Estimated by a model fitted to DFT

surrogate HSE06 run on ZnO, Re–N defect pair (Re_Zn–Nᵢ) finished: association energy for (Re_Zn-Nᵢ)⁺² from Re_Zn⁺² + Nᵢ⁰ (energy cost of separating the pair) = 1.77 eV
ML-estimated HSE06 run on cubic BAs, C–K defect pair (CAs–KB) finished: association energy for (C_As-K_B)⁻¹ from C_As⁻¹ + K_B⁰ (energy cost of separating the pair) = 1.35 eV
ML-HSE06 run on bixbyite In₂O₃ (Ia3̄), Ca–Sn defect pair (CaIn–SnIn) finished: association energy for neutral defects (energy cost of separating the pair) = 2.46 eV
estimated HSE06 run on monoclinic HfO2 (P21/c), Hf on O's site next to a vacancy of Hf finished: association energy for (Hf_O-V_Hf)⁺² from Hf_O⁺⁶ + V_Hf⁻⁴ (energy cost of separating the pair) = 7.8 eV
ML-HSE06 run on InP, Si–Y defect pair (SiIn–YIn) finished: association energy for n-type limit, EF = Ec (energy cost of separating the pair) = 0.07 eV
ML-HSE06 run on rutile TiO₂, Al–C defect pair (Al_Ti–Cᵢ) finished: association energy for (Al_Ti-Cᵢ)⁻¹ from Al_Ti⁻¹ + Cᵢ⁰ (energy cost of separating the pair) = 0.32 eV
ML-predicted HSE06 run on α-quartz SiO₂, Ba–Hf defect pair (BaSi–HfSi) finished: association energy for (Ba_Si-Hf_Si)⁺¹ from Ba_Si⁺¹ + Hf_Si⁰ (energy cost of separating the pair) = 0.92 eV
surrogate HSE06 run on rhombohedral LaAlO₃ (R3̄c), I–I defect pair (IO–IO) finished: association energy for (I_O-I_O)⁺⁶ from I_O⁺³ + I_O⁺³ (energy cost of separating the pair) = -0.6 eV
estimated HSE06 run on InGaZnO₄ (P2/m), F–Sn defect pair (FO–SnZn), ordered alloy finished: association energy for EF = Ev + Eg/2 (energy cost of separating the pair) = -1.06 eV
ML-estimated HSE06 run on monoclinic ZrO2 (P21/c), C on O's site next to W on Zr's site finished: association energy for n-type limit, EF = Ec (energy cost of separating the pair) = 0.12 eV
estimated HSE06 run on corundum (Al₂O₃), Y–Zr defect pair (YAl–ZrAl) finished: association energy for (Y_Al-Zr_Al)⁻¹ from Y_Al⁰ + Zr_Al⁻¹ (energy cost of separating the pair) = 0.75 eV
ML-estimated HSE06 run on 3C-SiC (F-43m), C on Si's site next to interstitial Cr finished: association energy for p-type limit, EF = Ev (energy cost of separating the pair) = 1.86 eV
surrogate HSE06 run on Si, Pd–Co defect pair (Pd_Si–Coᵢ) finished: association energy for (Pd_Si-Coᵢ)⁻¹ from Pd_Si⁻¹ + Coᵢ⁰ (energy cost of separating the pair) = 1.17 eV
ML-HSE06 run on AlAs, Ag–Sn defect pair (AgAl–SnAl) finished: association energy for (Ag_Al-Sn_Al)⁰ from Ag_Al⁻¹ + Sn_Al⁺¹ (energy cost of separating the pair) = 0.39 eV
surrogate HSE06 run on hexagonal La2O3 (P-3m1), F on O's site next to Mg on La's site finished: association energy for EF = Ev + Eg/2 (energy cost of separating the pair) = 0.42 eV
ML-predicted HSE06 run on zircon-type ZrSiO₄, Mg–vacancy defect pair (MgZr–VSi) finished: association energy for (Mg_Zr-V_Si)⁰ from Mg_Zr⁰ + V_Si⁰ (energy cost of separating the pair) = 1.43 eV